These calculated values have been blurred a little, so none is exact.

[approximate hybrid DFT (HSE06)] The binding energy (positive if they attract) (between neutral defects) for Mg on Ti's site next to a vacancy of O in tetragonal SrTiO3 (I4/mcm) (remark: sensitive to the host's soft mode; the perfect host can distort, which the reference lacks; the host may rearrange around Mg_Ti(0)) is 5.8 eV.
Within the approximate hybrid DFT (HSE06) approximation, the valence band offset (GaAs less Ge) for the GaAs/Ge(001) heterointerface takes the value -0.81 eV.
As for B_Ge at the a-Ti$_{0.50}$(Si,Ge)0.50/Si$_{0.5}$Ge$_{0.5}$ interface (wide sample 6, plane 1, site 6, neighbors: 1 Ti, 1 Ge, 2 Si), the segregation energy from the bulk with approximate HSE06+SOC comes out at 0.00 eV.
Within approximate DFT (r2SCAN), the unrelaxed work of separation for a film of Au$_3$Ni on a-HfO$_2$ (remark: a learned potential made the glass) comes to about 1.08 J/m².
Approximate DFT (r2SCAN) | vacancy-mediated gallium diffusion on the tantalum sublattice in rock-salt tantalum monocarbide (remark: The lowest form has the vacancy as far from the guest as the definition allows, so they may repel, and be kept together only by the definition) | migration barrier (in all three dimensions) | about 4.6 eV
Property: migration barrier (in all three dimensions); system: vacancy-mediated silicon diffusion on the boron sublattice in zinc-blende boron nitride (2- charge state); approximate hybrid DFT (HSE06) value: about 3.5 eV.
Evaluating the hole barrier for CaAu$_5$ on a Si(001) substrate (remark: this method failed its lab check) with approximate r2SCAN with HSE06 band edges gives 0.57 eV.
In this work, the electron barrier from the lower sheet into the upper for a Sb$_2$Te$_3$/WSi$_2$N$_4$ van der Waals heterostructure at the approximate r2SCAN+rVV10 with HSE06 band edges level is -1.48 eV.
The predicted vacancy formation energy for vacancy-mediated tantalum diffusion on the iridium sublattice in fcc iridium, using approximate DFT (r2SCAN), is 1.7 eV.
This section concerns a Σ5(310) grain boundary in Mo with C in hole 1, whose segregation energy per defect in approximate DFT (r2SCAN) is -1.88 eV.
